Estimates for ideal, clean interfaces

Ti₂O(011̄1)/Cs₂PtC₂(112̄0) stack
functional: estimated r2SCAN+rVV10
remark: this method failed a lab check: work of separation
work of interfacial separation: 1.1 J m⁻²

Pm-3m MgPd(110) on Pm-3m LiTl(100)
functional: estimated r2SCAN+rVV10
work of interfacial separation: 1.6 J m⁻²

Fd-3m LaPt2(111) on P63/mmc MoSe2(0001)
functional: estimated r2SCAN+rVV10
remark: this method failed a lab check: work of separation
work of interfacial separation: 1.3 J m⁻²

Ta₃B₂(111)/MgBe₂N₂(101̄1) stack
functional: estimated r2SCAN+rVV10
remark: this method failed a lab check: work of separation
work of interfacial separation: 2.1 J m⁻²